Estimated by a model fitted to DFT

* monoclinic hafnia, Be–H defect pair (Be_Hf–H_i): ML-predicted HSE06 hybrid DFT (remark: shallow levels aren't counted) (+1/-1) level relative to the valence band maximum 1.12 eV